Machine-learning estimates, not calculations

RhTe(10-10) [P63/mmc]/Rb2PtCl6(110) [Fm-3m] stack by estimated r2SCAN+rVV10 (remark: this method failed a lab check: work of separation) => ideal work of separation 0.2 J m-2
YCu5(11-21) [P6/mmm]/Cu6Sn5(110) [C2/c] stack by estimated r2SCAN+rVV10 => ideal work of separation 2.54 J m-2
Fm-3m Co2MnSi(111) on P63/mmc MnTe(10-10) by estimated r2SCAN+rVV10 (remark: this method failed a lab check: work of separation) => ideal work of separation 2.2 J m-2
TaNi2(001) [I4/mmm]/CaSO4(010) [Cmcm] stack by estimated r2SCAN+rVV10 (remark: this method failed a lab check: work of separation) => ideal work of separation 0.73 J m-2
GaP(100) [F-43m]/YScO3(100) [Pnma] stack by estimated r2SCAN+rVV10 => ideal work of separation 1.13 J m-2
Cu(111) in contact with orthorhombic perovskite-type CaTiO3(100) by estimated r2SCAN+rVV10 (remark: this method failed a lab check: a work of adhesion's change between two substrates) => ideal work of separation 0.89 J m-2
TmTl(111) [Pm-3m]/IrGe4(0001) [P3121] stack by estimated r2SCAN+rVV10 => ideal work of separation 2.68 J m-2
Fe(100) [Im-3m]/Al2O3(11-23) [R-3c] stack by estimated r2SCAN+rVV10 (remark: this method failed a lab check: work of separation) => ideal work of separation 1.58 J m-2
Ir3Ge7(100) [Im-3m]/Y3Ge5(001) [Fdd2] stack by estimated r2SCAN+rVV10 => ideal work of separation 2.03 J m-2
I41/amd Sn(100) on Pnma BaBr2(001) by estimated r2SCAN+rVV10 (remark: this method failed a lab check: work of separation) => ideal work of separation 0.36 J m-2
Pm-3m LaPd3(111) on I4/mmm Pt2Si(101) by estimated r2SCAN+rVV10 => ideal work of separation 2.74 J m-2
TbAs(100) [Fm-3m]/RuP2(010) [Pnnm] stack by estimated r2SCAN+rVV10 (remark: this method failed a lab check: work of separation) => ideal work of separation 1.34 J m-2